Estimates from a network trained on simulations for possibly hypothetical materials:

With ML-DFT (r2SCAN), we obtain for Cs3VO4 (caesium orthovanadate) [I-42m, tetragonal] a low-frequency dielectric constant of 8. With ML-DFT (r2SCAN), we obtain for ZnTb2BaO5 [Pnma, orthorhombic] a low-frequency dielectric constant of 20. With ML-r2SCANh, we obtain for Hf7ZrHg6Pb2O24 [R3, rhombohedral] a low-frequency dielectric constant of 51. With ML-r2SCAN and r2SCAN+rVV10, we obtain for Ag4Sc3LaSr4Te12 [P21/c, monoclinic] a low-frequency dielectric constant of 18. Calculations on CrTaO4 [I41md] with ML-r2SCAN+U and HSE06 yield a low-frequency dielectric constant of 27. Calculations on H11C6S2N5 [P-1, triclinic] with ML-DFT (r2SCAN) yield a low-frequency dielectric constant of 4.3. With ML-r2SCAN+U and HSE06, we obtain for MoRuPdO6 [C2/m, monoclinic] a low-frequency dielectric constant of 17. With ML-DFT (r2SCAN), we obtain for Nb2Sc2SrBa3O12 [C2/m, monoclinic] a low-frequency dielectric constant of 66. With ML-r2SCAN+U and HSE06, we obtain for FeLi5O4 [Pbca, orthorhombic] a low-frequency dielectric constant of 8. Calculations on NH3BH3 [Cmc21] with ML-DFT (r2SCAN) yield a low-frequency dielectric constant of 4.3. With ML-r2SCANh, we obtain for TaSrNa5P4 [Cc, monoclinic] a low-frequency dielectric constant of 11. Calculations on CuLi2P [Cmcm, orthorhombic] with ML-r2SCAN+rVV10 yield a low-frequency dielectric constant of 17. With ML-r2SCAN and HSE06, we obtain for PtCoAgO4 [Imma, orthorhombic] a low-frequency dielectric constant of 10. Calculations on FeV4Mg2GeO15 [P-1, triclinic] with ML-r2SCAN+U and HSE06 yield a low-frequency dielectric constant of 11. With ML-DFT (r2SCAN), we obtain for HfMgN2 [P3m1, trigonal] a low-frequency dielectric constant of 26. With ML-r2SCAN+U and PBEsol+U, we obtain for K2Pd3VS6 [Fmmm] a low-frequency dielectric constant of 12.